Ca$_{4}$N$_{2}$Te in I$\bar{4}$2d by ML-r²SCAN and r²SCAN+rVV10 → ionic part of the relative permittivity 13.1